Surrogate-model predictions

compound	space group	case	theory	remark	result
o-hafnium oxide	Pca21	complex formed by a Re atom occupying a Hf lattice site and a Si atom occupying a Hf lattice site	ML-HSE06	shallow levels aren't counted	transition level above valence band (+2/+1) 2.92 eV
alpha-quartz silica	-	complex formed by a P atom occupying a Si lattice site and a Cu interstitial	estimated HSE06	shallow levels aren't counted	transition level above valence band (+2/0) 3.85 eV
GaN (gallium nitride)	-	complex formed by a Ge atom occupying a Ga lattice site and a Ni interstitial	ML-predicted HSE06	shallow levels aren't counted	transition level above valence band (+3/+2) 0.22 eV
h-BN	P63/mmc	Mo on B's site next to Sc on B's site	ML-predicted HSE06	shallow levels aren't counted	transition level above valence band (+3/+2) 0.51 eV
2H-WSe2	P63/mmc	Ca on W's site next to a vacancy of Se	ML-predicted HSE06	shallow levels aren't counted	transition level above valence band (0/-1) 0.66 eV
hexagonal lanthanum oxide	-	complex formed by a P atom occupying a La lattice site and a vanadium interstitial	estimated HSE06	shallow levels aren't counted	transition level above valence band (+6/+5) 0.63 eV
2H-WS2	P63/mmc	Ag on W's site next to O on S's site	ML-HSE06	shallow levels aren't counted	transition level above valence band (-2/-3) 1.41 eV
monoclinic gallium oxide	-	complex formed by a Mo atom occupying a Ga lattice site and a Nb atom occupying a Ga lattice site	ML-estimated HSE06	shallow levels aren't counted	transition level above valence band (+1/0) 3.65 eV
HfZrO4	Pc	Ge on Hf's site next to Sc on Zr's site, an ordered alloy	surrogate HSE06	shallow levels aren't counted	transition level above valence band (+1/0) 0.63 eV
monoclinic zirconia	-	complex formed by a Mg atom occupying a Zr lattice site and a W atom occupying a Zr lattice site	estimated HSE06	shallow levels aren't counted	transition level above valence band (-1/-2) 3.98 eV
Si (silicon)	-	complex formed by a Cu interstitial and a Na interstitial	surrogate HSE06	shallow levels aren't counted	transition level above valence band (+2/+1) 0.63 eV
Si2N2O (disilicon dinitride oxide)	Cmc21	complex formed by Si on the O site and a missing N atom	ML-estimated HSE06	shallow levels aren't counted	transition level above valence band (+2/+1) 0.76 eV
Ge (germanium)	-	complex formed by a Ge vacancy and a Co interstitial	ML-estimated HSE06	shallow levels aren't counted	transition level above valence band (0/-1) 0.12 eV
alpha-alumina	-	complex formed by a Fe atom occupying an Al lattice site and an Y atom occupying an Al lattice site	ML-HSE06	shallow levels aren't counted	transition level above valence band (+1/0) 1.27 eV
α-quartz GeO2	P3121	W on Ge's site next to a vacancy of Ge	ML-HSE06	shallow levels aren't counted	transition level above valence band (-2/-3) 4.97 eV
4H-silicon carbide	P63mc	complex formed by a H interstitial and a Mn interstitial	ML-HSE06	shallow levels aren't counted	transition level above valence band (+2/+1) 1.04 eV